We used a machine-learned model to estimate what the named method would give for every value below; these are not calculations or measurements. Some random noise has been added.

As for the Re$_\text{Al}$-Co$_\text{Al}$ associate in θ-alumina (C2/m), the binding energy for neutral defects (> 0 is attractive) with ML-predicted HSE06 comes out at 0.79 eV.
If you need the segregation energy (negative when the best interface site is more stable than a site inside the semiconductor) for Te substituting for Ge located at the Ge(001)/Pd5B2 boundary (remark: an idealized interface), ML-predicted r2SCAN gives about -2.3 eV.
For a system consisting of the N_i defect where HfRh (relaxed from COD 1522742) meets Si(001) (remark: an idealized interface), the ML-predicted r2SCAN interfacial dopant segregation energy is about -2.5 eV.
Next is W(110) bonded to HfC(001) (rock salt structure) with 2.3e14 atoms/cm² of H in between (remark: this method has passed no lab check, and failed one on pairs that react), where ML-predicted r²SCAN+rVV10 puts the relaxed adhesion energy (work per area to split the interface, minimized over which surface keeps the impurity) at 3.2 J/m^2.
With the ML-predicted r2SCAN functional, the energy of segregation (dopant at the optimal interface site minus dopant in the semiconductor) for the S interstitial at the interface between CaO and Si(001) (remark: an idealized interface; a learned potential made the glass) works out to -2.0 eV.
We report the ML-predicted r²SCAN+rVV10 film-substrate work of separation (including relaxation, with the impurity remaining on the surface where it is more stable) for the TiAl(101)-on-HfO2(-111) (baddeleyite structure) interface carrying N at 7.6 atoms per nm² (remark: this method failed a lab check: a work of adhesion's change between two substrates) as 1.6 J/m^2.
Estimated binding energy of the complex (neutral defects, energy released on pairing) for a vacancy–Re defect pair (V_{Al}–Re_{La}) in rhombohedral lanthanum aluminium oxide (ML-predicted HSE06): 1.9 eV.
Using ML-predicted r2SCAN, we find that the relaxed adhesion energy (work per area to split the interface, minimized over which surface keeps the impurity) for the Sn(100)/CaF2(111) (fluorite structure) interface after the addition of 11.4 atoms/nm² of Mn (remark: not checked against measurements) is 0.3 J/m^2.
Modelling one Ni atom in an interstitial position trapped by a monovacancy with one S substituted in its first shell in diamond-cubic Ge (Fd-3m) with ML-predicted HSE06, one finds that the interstitial trapping energy (energy before capture minus energy after, neutral charge states throughout) is 2.8 eV.
Within the ML-predicted HSE06 approximation, the pairing energy for neutral defects (energy released on pairing) for the B_i–F_i center in rhombohedral LAO takes the value 5.6 eV.
The separation energy per unit area (after relaxation, impurity kept on the side that minimizes the energy) that ML-predicted r2SCAN assigns to Bi(0001) on V-terminated VB2(0001) (aluminium diboride structure) with 1.00 ML of Mn trapped beneath the film (remark: not checked against measurements) is 2.4 J/m^2.
